Output of a DFT surrogate for known or invented materials (not first-principles results).

* BaSrTiPbO6 (space group F-43m): ML-PBE0 static k value 63
* CoP2H14C13ClF (space group P-1, No. 2): ML-r2SCAN+rVV10 and HSE06 static k value 3.7
* BaLa2Te4Au2Se2 (space group P21/c): ML-r2SCAN and r2SCAN+rVV10 static k value 22
* WRaBa2O6 (space group I4/m, No. 87): ML-DFT (r2SCAN) static k value 32
* Co2Y2O7 (space group R-3, No. 148): ML-r2SCAN+U and HSE06 static k value 21
* Y2BaSe4 (space group Pnma, No. 62): ML-DFT (r2SCAN) static k value 15
* Cr4FeAgS8 (space group F-43m, No. 216): ML-r2SCAN+U and HSE06 static k value 13
* FeSr2SbO6 (space group P21/c, No. 14): ML-DFT (r2SCAN) static k value 22
* HfMgF6 (space group Fm-3m, No. 225): ML-PBE0 static k value 5.2
* Nd2Ca2GeTe3O16 (space group P-3m1, No. 164): ML-DFT (r2SCAN) static k value 12
* Tl12Te9PRhO31 (space group P-3m1, No. 164): ML-DFT (r2SCAN) static k value 23
* LiAlTeSe (space group Cc): ML-r2SCAN and r2SCAN+rVV10 static k value 8
* Zn3CaF8 (space group Pcca, No. 54): ML-DFT (r2SCAN) static k value 9
* Y3CuSiS7 (space group P63): ML-DFT (r2SCAN) static k value 15
* Cu6GeMo3OsS12 (space group Pmn21, No. 31): ML-r2SCAN and r2SCAN+rVV10 static k value 12
* Ta4Pd5Sn5 (space group I-4): ML-DFT (r2SCAN) static k value 26